Q: What does ML-DFT-r2SCAN give for ZrAl3 on AlN(0001)?
A: The interfacial energy is 1.99 J/m^2.

Q: What does ML-DFT-r2SCAN give for NbN on top of InAs(110)?
A: The interfacial energy is 0.69 J/m^2.

Task: estimate the ML-DFT-r2SCAN result for PtSb on top of Ge(110).
Answer: interfacial energy 0.36 J/m^2

Task: estimate the ML-DFT-r2SCAN result for Ti3Ga on top of Si(001), with Zr segregated at the interface.
Answer: interfacial energy -0.02 J/m^2